Estimates, from a fitted model

# ML-estimated band-gap energy [eV]; ML-estimated coefficient of thermal conductivity [W/(cm K)]; ML-estimated volume per atom [Å³/atom]
BaCdGeSe4 [Ama2, No. 40]: 2.6, 0.0077, 29.6
CdSnSb2: 0.09, 0.034, 33.9
Cs0.3Rb1.7SiF6: 9.6, 0.012, 17.32
MgF1.95H0.05: 12.1, 0.15, 10.72
Lu2CrO6: 2.3, 0.036, 12.39
Co0.33Mg0.77Ga1.8Ge0.1O4: 3.9, 0.047, 10.41
Al0.816Cu0.204In1.96Ga1.02P4: 1.8, 0.060, 22.4
Ga0.4In0.6S: 2.0, 0.019, 23.5
TeZn2GaO6: 3.7, 0.034, 11.38
H3Sc: 2.4, 0.12, 7.72
Ba3Ti2O7: 3.6, 0.016, 14.96
Ca3MgBO6: 6.2, 0.029, 11.68
Ga4CaSe7: 2.8, 0.009, 25.0
Ca2ZnSb2: 0.71, 0.014, 28.0
K21Mn3NbTe12Se4: 2.2, 0.009, 37.6
H7C4ClO5: 6.3, 0.017, 9.57
Al5Nd3O12: 5.9, 0.08, 11.36
Co2Cu3O6: 1.2, 0.072, 9.94
LaMn9Al2Cu3N8: 1.2, 0.042, 11.59
MgMnTi4O10: 2.2, 0.028, 11.30
Ba2As1.3Sb0.7S5: 1.9, 0.0070, 27.5
Fe0.9Cd0.1Te2: 0.29, 0.016, 23.1
In0.96Ga0.04As [F-43m, No. 216]: 0.45, 0.12, 27.7
Sr1.75Ca0.25CuO3: 1.5, 0.023, 14.32
Tl3Se3O: 1.2, 0.0043, 26.9
Ca3Se3ClO8: 4.8, 0.021, 15.76
Cs3Sb0.2Bi1.8Cl9: 3.0, 0.0030, 33.5
Tb2SeS2: 2.5, 0.026, 24.8
Al0.97Sc0.03AsO4: 6.2, 0.053, 13.78
ZnGe0.25C0.75N2: 3.8, 0.036, 13.00
Eu0.9Zn0.1CdGeSe4: 2.2, 0.009, 27.1
K0.4Cs0.6I: 5.7, 0.009, 48.9